Estimates, from a fitted model

As a reference point, Te$_{2.82}$Se$_{0.18}$As$_{2}$S$_{3}$F$_{12}$ has an ML-estimated refractive index of 2.0.